Estimated by a model fitted to DFT

formula, symmetry, case, theory, result
CdTe, F-43m, "Be interstitial with charge +2, zinc-blende", ML-HSE06, kinetic barrier to long-range diffusion 0.65 eV
AlAs, F-43m, "F hopping via vacancies, zinc-blende, on As's site, paired with a vacancy of As, charge +1", ML-estimated HSE06, activation energy for migration 2.59 eV
Mo, -, "Mo-site Sr with an adjacent Mo vacancy, bcc", ML-estimated r2SCAN, migration enthalpy 1.76 eV
monoclinic ZrO2, -, "vacancy-mediated Al_Zr (V_Zr partner), q = -5", estimated r2SCAN, migration energy 2.21 eV